Machine-learning estimates, not calculations

β-Si3N4, (Sr_Si–Y_Si) defect complex by estimated HSE06 hybrid DFT (remark: shallow levels aren't counted) -> transition level above valence band (-1/-2) 2.25 eV
cubic Y2O3 (space group Ia-3), (Ca_Y–P_Y) defect complex by ML-estimated HSE06 hybrid DFT (remark: shallow levels aren't counted) -> transition level above valence band (+2/+1) 0.53 eV
θ-Al2O3, (Si_Al–Mn_i) defect complex by ML-estimated HSE06 hybrid DFT (remark: shallow levels aren't counted) -> transition level above valence band (0/-1) 6.03 eV
zinc-blende GaAs (space group F-43m), C on Ga's site next to Ta on Ga's site by ML-predicted HSE06 hybrid DFT (remark: shallow levels aren't counted) -> transition level above valence band (+1/0) 1.12 eV
sinoite (Si2N2O), (La_Si–v_N) defect complex by surrogate HSE06 hybrid DFT (remark: shallow levels aren't counted) -> transition level above valence band (-1/-2) 4.91 eV
zinc-blende GaP (space group F-43m), Hf on Ga's site next to Sn on Ga's site by ML-estimated HSE06 hybrid DFT (remark: shallow levels aren't counted) -> transition level above valence band (+2/+1) 2.18 eV
alpha-SnO (space group P4/nmm), Sc on Sn's site next to Si on Sn's site by estimated HSE06 hybrid DFT (remark: shallow levels aren't counted) -> transition level above valence band (+1/-1) 0.31 eV
Si, (Pd_Si–Fe_i) defect complex by ML-predicted HSE06 hybrid DFT (remark: shallow levels aren't counted) -> transition level above valence band (0/-1) 0.95 eV
monoclinic ZrO2 (space group P21/c), Be on Zr's site next to Sb on Zr's site by ML-estimated HSE06 hybrid DFT (remark: shallow levels aren't counted) -> transition level above valence band (+1/-1) 1.27 eV
monoclinic HfZrO4 (space group Pc), (Lu_Hf–O_i) defect complex, atomically ordered alloy by surrogate HSE06 hybrid DFT (remark: shallow levels aren't counted) -> transition level above valence band (+1/-1) 1.16 eV
rutile SnO2 (space group P42/mnm), As on O's site next to Fe on Sn's site by ML-predicted HSE06 hybrid DFT (remark: shallow levels aren't counted) -> transition level above valence band (+1/0) 1.96 eV
3C-SiC (space group F-43m), Te on C's site next to interstitial K by ML-HSE06 hybrid DFT (remark: shallow levels aren't counted) -> transition level above valence band (+3/+1) 2.03 eV